Machine-learning estimates, not calculations

MnIr (110) deposited on Ti3B4 (001) was studied in ML-predicted r2SCAN+rVV10, where its interface separation energy equals 4.02 J m⁻².
YCuS2 (100) deposited on LaSF (001) was studied in ML-predicted r2SCAN+rVV10, where its interface separation energy equals 0.89 J m⁻².
Within ML-predicted r2SCAN+rVV10, ZnGeO3 (0001) deposited on GaSb (111)B is found to have an interface separation energy of 0.96 J m⁻².
PdAs2 (111) deposited on WS2 (0001) was studied in ML-predicted r2SCAN+rVV10 (remark: this method failed a lab check: work of separation), where its interface separation energy equals 0.72 J m⁻².
Within ML-predicted r2SCAN+rVV10, CdCN2 (01-12) deposited on NaHoS2 (10-14) is found to have an interface separation energy of 0.52 J m⁻².
HfTe5 (021) deposited on Pd4Se (100) was studied in ML-predicted r2SCAN+rVV10, where its interface separation energy equals 1.89 J m⁻².
Sb(0001) on Cu2O(111) (cuprite structure) was studied in ML-predicted r2SCAN+rVV10 (remark: this method failed a lab check: a work of adhesion's change between two substrates), where its work of interfacial separation per unit area equals 0.89 J m⁻².
WS2 (0001) deposited on Ca3PN (110) was studied in ML-predicted r2SCAN+rVV10, where its interface separation energy equals 0.7 J m⁻².
Ta (110) deposited on InPO4 (001) was studied in ML-predicted r2SCAN+rVV10 (remark: this method failed a lab check: work of separation), where its interface separation energy equals 2.41 J m⁻².
the Mg (0001)/B-terminated ZrB2 (0001) (aluminium diboride structure) interface was studied in ML-predicted r2SCAN+rVV10 (remark: this method has passed no lab check, and failed one on pairs that react), where its work of interfacial separation per unit area equals 4.01 J m⁻².
LaH2 (111) deposited on Ti3InN (111) was studied in ML-predicted r2SCAN+rVV10, where its interface separation energy equals 2 J m⁻².
Ta2B (101) deposited on Ti2O (10-10) was studied in ML-predicted r2SCAN+rVV10, where its interface separation energy equals 4.77 J m⁻².
Fm-3m Ag(110) on I4/mmm In(101) was studied in ML-predicted r2SCAN+rVV10, where its interface separation energy equals 1.69 J m⁻².
InSb (110) deposited on TlInS2 (0001) was studied in ML-predicted r2SCAN+rVV10, where its interface separation energy equals 0.23 J m⁻².
Within ML-predicted r2SCAN+rVV10, NbAs (001) deposited on Pd3Te2 (010) is found to have an interface separation energy of 3.1 J m⁻².
Within ML-predicted r2SCAN+rVV10, ZnGa2Te4 (100) deposited on rhombohedral CuAlO2 (01-12) is found to have an interface separation energy of 0.31 J m⁻².
Within ML-predicted r2SCAN+rVV10, In (001) deposited on InF3 (01-12) (remark: this method failed a lab check: work of separation) is found to have an interface separation energy of 0.85 J m⁻².
Within ML-predicted r2SCAN+rVV10, I-42d CuGaSe2(101) on I-42d CuInS2(101) is found to have an interface separation energy of 1.11 J m⁻².
SrNbO3 (010) deposited on Pd4S (001) was studied in ML-predicted r2SCAN+rVV10, where its interface separation energy equals 2.43 J m⁻².
Within ML-predicted r2SCAN+rVV10, Cu (100) deposited on RbLaO2 (0001) (remark: this method failed a lab check: work of separation) is found to have an interface separation energy of 0.47 J m⁻².
Sn (110) deposited on ZrS2 (0001) was studied in ML-predicted r2SCAN+rVV10 (remark: this method failed a lab check: work of separation), where its interface separation energy equals 0.43 J m⁻².
Within ML-predicted r2SCAN+rVV10, Mg (10-10) deposited on hexagonal GaN (11-20) (remark: this method failed a lab check: work of separation) is found to have an interface separation energy of 1.71 J m⁻².
P63/mmc Mg(10-10) on Cmcm YSi(001) was studied in ML-predicted r2SCAN+rVV10, where its interface separation energy equals 1.56 J m⁻².
PdSb2 (100) deposited on Ca2Si (100) was studied in ML-predicted r2SCAN+rVV10 (remark: this method failed a lab check: work of separation), where its interface separation energy equals 1.39 J m⁻².
Within ML-predicted r2SCAN+rVV10, P63/mcm Ti5Si3(0001) on P-3m1 NiTe2(0001) is found to have an interface separation energy of 2.36 J m⁻².
YP (100) deposited on LaCuOS (001) was studied in ML-predicted r2SCAN+rVV10 (remark: this method failed a lab check: work of separation), where its interface separation energy equals 1.9 J m⁻².
Ag (100) deposited on HfRu (111) was studied in ML-predicted r2SCAN+rVV10, where its interface separation energy equals 2.76 J m⁻².
Sc2S3 (001) deposited on cubic ZnS (110) was studied in ML-predicted r2SCAN+rVV10, where its interface separation energy equals 1.14 J m⁻².
Within ML-predicted r2SCAN+rVV10, Ta2Ni (211) deposited on TiRu (100) is found to have an interface separation energy of 5.2 J m⁻².
Within ML-predicted r2SCAN+rVV10, SiTe2 (10-10) deposited on ZrNi3 (10-10) is found to have an interface separation energy of 2.71 J m⁻².
CdZnTe2 (100) [zincblende (110)] deposited on HgCdTe2 (112) [zincblende (110)] was studied in ML-predicted r2SCAN+rVV10, where its interface separation energy equals 0.76 J m⁻².
LaZn5 (0001) deposited on TiSb2 (112) was studied in ML-predicted r2SCAN+rVV10, where its interface separation energy equals 2.07 J m⁻².